ML estimates for known or invented materials:

We ran ML-r2SCAN on GdScB₄ (space group P6/mmm, hexagonal) and found that its free-carrier plasma frequency is 4.80 eV. We ran ML-r2SCAN on Sr12Ni3IrPt9 (space group Pm) and found that its free-carrier plasma frequency is 1.96 eV. We ran ML-r2SCAN on Ru₂MnSn (space group I4/mmm, tetragonal) and found that its free-carrier plasma frequency is 3.11 eV. When Pd₂AuNb (space group Fm-3m, cubic) is calculated with ML-r2SCAN, the free-carrier plasma frequency is 5.25 eV. When La3Al5Ga10Sn2 (space group P21/m) is calculated with ML-r2SCAN, the free-carrier plasma frequency is 3.73 eV. We ran ML-r2SCAN on CaPdZn (space group Pnma, orthorhombic) and found that its plasma energy ħω_p (r2SCAN) is 4.77 eV. When Sr₈Au₂Zn (space group P1, triclinic) is calculated with ML-r2SCAN, the free-carrier plasma frequency is 1.75 eV. When ZrNbB₃ (space group Cmcm, orthorhombic) is calculated with ML-r2SCAN, the free-carrier plasma frequency is 4.01 eV. When La₃Co₄Al₇ (space group C2/m, monoclinic) is calculated with ML-r2SCAN, the free-carrier plasma frequency is 2.08 eV. We ran ML-r2SCAN on Fe2IrPt5 (space group Pbam) and found that its free-carrier plasma frequency is 4.20 eV. When TbSbAs6S16 (space group R-3m) is calculated with ML-r2SCAN+rVV10, the free-carrier plasma frequency is 1.53 eV. When SiP₂S (space group Pmmn, orthorhombic) is calculated with ML-r2SCAN+rVV10, the free-carrier plasma frequency is 1.85 eV. We ran ML-r2SCAN on Ca₆Cu₄RuPt (space group P4/mmm, tetragonal) and found that its free-carrier plasma frequency is 4.03 eV. When Y₆MnFe₄Ge₇ (space group C2/m, monoclinic) is calculated with ML-r2SCAN, the free-carrier plasma frequency is 1.38 eV. When Y₄Mn₂CoSi₆Ru₇ (space group R-3m, rhombohedral) is calculated with ML-r2SCAN, the free-carrier plasma frequency is 2.40 eV. We ran ML-r2SCAN on Ti₆Ir₅Pd (space group C2/m, monoclinic) and found that its free-carrier plasma frequency is 3.03 eV. When YHf₄P₅ (space group R-3, rhombohedral) is calculated with an ML model of the bands' velocities (r2SCAN, with PBEsol's spin-orbit correction), the plasma energy ħω_p (r2SCAN) is 4.70 eV. We ran ML-r2SCAN on Ti₂InAl (space group P6₃/mmc, hexagonal) and found that its plasma energy ħω_p (r2SCAN) is 3.23 eV. We ran ML-r2SCAN+rVV10 on Li4SbTe5 (space group P21/c) and found that its free-carrier plasma frequency is 3.21 eV. We ran ML-r2SCAN on Re₂CN₃ (space group P2₁, monoclinic) and found that its free-carrier plasma frequency is 2.05 eV. When ScNiSi₂ (space group Cmcm, orthorhombic) is calculated with ML-r2SCAN, the free-carrier plasma frequency is 4.61 eV. When hexagonal ditantalum nitride (space group P-31m, trigonal) is calculated with ML-r2SCAN, the plasma energy ħω_p (r2SCAN) is 4.03 eV. When Ni6Sn5Au (space group P-6m2) is calculated with ML-r2SCAN, the free-carrier plasma frequency is 5.10 eV. We ran ML-r2SCAN on Pt₁₁Ga₅ (space group P2/m, monoclinic) and found that its free-carrier plasma frequency is 2.93 eV. When Sc₄SiSe₂S (space group P2/m, monoclinic) is calculated with ML-r2SCAN, the free-carrier plasma frequency is 3.98 eV. When TmSi₂SnGe (space group C2, monoclinic) is calculated with ML-r2SCAN, from the Fermi surface, the direction-averaged plasma frequency is 4.03 eV. We ran ML-r2SCAN on Ti₂NbSi₂ (space group P4/mbm, tetragonal) and found that its free-carrier plasma frequency is 3.55 eV. We ran ML-r2SCAN on Sc₆TeO₃ (space group P2₁/m, monoclinic) and found that its free-carrier plasma frequency is 1.57 eV. We ran ML-r2SCAN on Mg5Pd4Ga (space group P4/mmm) and found that its free-carrier plasma frequency is 6.43 eV. When In5Pt6Cu (space group Immm) is calculated with ML-r2SCAN, the free-carrier plasma frequency is 6.49 eV. When Mg₃RuAl₃Sn₂ (space group P-62m, hexagonal) is calculated with ML-r2SCAN, the free-carrier plasma frequency is 4.40 eV. When Mg5Pd2Pt (space group Pbam) is calculated with ML-r2SCAN, the free-carrier plasma frequency is 5.33 eV.